Estimated by a model fitted to DFT

Formula	Functional	W_sep [J m-2]
rhombohedral strontium nitride iodide (0001)/orthorhombic Ag2BaSnSe4(010) junction	ML-estimated r2SCAN+rVV10	0.71